* Sr2Co2O5 in P4/mmm, Sr migration by the interstitial mechanism, charge: 2, path: the easiest: ML-HSE06 on a learned potential's paths migration barrier 1.18 eV
* Ra2CaUO6 in Fm-3m, cubic, Ca(i) migration, ion charge: 2, path: the easiest: ML-HSE06 on a learned potential's paths migration barrier 0.57 eV
* RhFe2 in Fd-3m, cubic, vacancy-mediated Fe self-diffusion, path: the easiest: ML-r2SCAN on a learned potential's paths migration barrier 0.78 eV
* MgSrTe2 in P-4m2, tetragonal, Mg(i) migration, ion charge: 2, path: the easiest: ML-HSE06 on a learned potential's paths migration barrier 0.51 eV
* Ga2S3 in R-3c, Ga migration by the vacancy mechanism, charge: 3, path: the easiest: ML-HSE06 on a learned potential's paths migration barrier 0.95 eV
* Li2In3SbO8 in P4_332, cubic, vacancy-mediated Li self-diffusion, ion charge: 2, path: the easiest: ML-r2SCAN on a learned potential's paths migration barrier 0.98 eV
* Sr5Sb3F in I4/mcm, tetragonal, Sr(i) migration, ion charge: 2, path: the easiest: ML-HSE06 on a learned potential's paths migration barrier 0.21 eV
* TlHg5F11 in C2/m, monoclinic, Tl(i) migration, ion charge: 1, path: the easiest: ML-HSE06 on a learned potential's paths migration barrier 0.56 eV
* LaBi3IClO6 in P4mm, tetragonal, vacancy-mediated I self-diffusion, ion charge: 1, path: the easiest: ML-HSE06 on a learned potential's paths migration barrier 1.29 eV
* Sr4Mn3O10 in Cmce, Sr migration by the vacancy mechanism, charge: 2, path: the easiest: ML-r2SCAN+U on a learned potential's paths migration barrier 1.95 eV
* CAs2O5 in P1, triclinic, vacancy-mediated As self-diffusion, ion charge: 2, path: the easiest: ML-r2SCAN on a learned potential's paths migration barrier 1.07 eV
* Ag(O2)F in C222_1, orthorhombic, vacancy-mediated O self-diffusion, ion charge: 1, path: the easiest: ML-HSE06 on a learned potential's paths migration barrier 0.44 eV
* WIn5 in P6_322, hexagonal, vacancy-mediated In self-diffusion, path: the easiest: ML-r2SCAN on a learned potential's paths migration barrier 0.53 eV
* BaSr2Pt in Cc, Pt migration by the interstitial mechanism, path: the easiest: ML-r2SCAN on a learned potential's paths migration barrier 0.67 eV
* ScCuIn2 in Cmcm, orthorhombic, vacancy-mediated Sc self-diffusion, path: the easiest: ML-r2SCAN on a learned potential's paths migration barrier 1.74 eV
* CaRu2B2 in C2/c, monoclinic, Ru(i) migration, path: the easiest: ML-r2SCAN on a learned potential's paths migration barrier 0.76 eV